Values estimated by a neural network for materials that may not exist (not calculations).

ML-HSE06 run on ordered Mg₀.₂₅Zn₀.₇₅O (Pmn2₁, orthorhombic), Br substitutional on O (remark: further charges may be stable) finished: (0/+1) donor level above the valence band = 3.19 eV
ML-r²SCAN with HSE06 band edges run on LaAlN₂ (P2₁2₁2₁, orthorhombic), Mn substitutional on N (remark: further charges may be stable) finished: (0/+1) donor level above the valence band = 1.92 eV
ML-DD-RSH-CAM run on Ga₂Sn₂O₅ (C2/c, monoclinic), Sb substitutional on Sn (remark: further charges may be stable) finished: (0/+1) donor level above the valence band = 2.89 eV
ML-r²SCAN with HSE06 band edges run on NaP (P212121), S on P's site (remark: further charges may be stable) finished: (0/+1) donor level above the valence band = 0.63 eV